These calculated values have been blurred a little, so none is exact

When Al migration by the interstitial mechanism in SiC (P63mc) (4H, charge +3) is calculated with approximate DFT (r2SCAN), the migration barrier in the (0 0 1) plane is 2.64 eV.
When Cl on Se's site next to a vacancy of Se in zinc-blende ZnSe (F-43m) is calculated with approximate hybrid DFT (HSE06), the complex binding energy for Cl_Se^{1+} + v_Se^{2+} ⇌ (Cl_Se-v_Se)^{3+} (positive means attraction) is -1.15 eV.
We ran approximate hybrid DFT (HSE06) on the (Si_Al–v_N) defect complex in AlN (aluminium nitride) (remark: Si_Al–v_N(-4) may not be converged) and found that its complex binding energy for Si_Al^{1-} + v_N^{2-} + e⁻ ⇌ (Si_Al-v_N)^{4-} (positive means attraction) is 2.49 eV.
We ran approximate hybrid DFT (HSE06) on a vacancy of Al next to a vacancy of O in alpha-Al2O3 (R-3c) and found that its trap level E_t − E_v (0/1-) is 1.36 eV.
When Cu_i diffusion in bixbyite yttrium sesquioxide (Ia-3) (q=+1) is calculated with approximate DFT (r2SCAN) (remark: The test that the top is a first-order saddle didn't settle), the E_mig for 3D diffusion is 0.56 eV.
We ran approximate hybrid DFT (HSE06) on the (Si_Hf–Cu_i) defect complex in m-hafnium(IV) oxide and found that its trap depth E_c − E_t (3+/2+) is 5.44 eV.
We ran approximate hybrid DFT (HSE06) on Li on Ga's site next to Li on Ga's site in β-Ga2O3 (C2/m) (remark: Li_Ga–Li_Ga(-4) may not be converged) and found that its complex binding energy for Li_Ga^{2-} + Li_Ga^{2-} ⇌ (Li_Ga-Li_Ga)^{4-} (positive means attraction) is -1.83 eV.
We ran approximate hybrid DFT (HSE06) on Cl on O's site next to Sc on Zr's site in monoclinic ZrO2 (P21/c) and found that its trap level E_t − E_v (2+/0) is 0.89 eV.